These calculated values have been blurred a little, so none is exact.

In the approximate DFT (r2SCAN) description of In on Ga's site next to S on N's site in wurtzite GaN (P63mc), the energy of the lowest-lying structure found with net charge +1 and pair distance 3.74 Å, referenced to the closest pair is about -0.1 eV.
Approximate DFT (r2SCAN) | a Σ13(134) Cu grain boundary with O substituted at the loose site and a vacancy at the tight site | ΔE_seg per defect | -0.87 eV
Within the approximate DFT (r2SCAN) approximation, the segregation energy relative to bulk silicon for C in place of Ge or Si at the interface of Si0.5Ge0.5 on Si(111) (1.95×10¹⁴ per cm²) (remark: the alloy is an ordered stand-in) takes the value about 0.0 eV.
Approximate hybrid DFT (HSE06) energy of segregation to the interface from within Si0.5Ge0.5 for Li as an interstitial at the interface of Si0.5Ge0.5 on Si(110) (1.19×10¹⁴ per cm²) (remark: the alloy is an ordered stand-in): -0.03 eV.
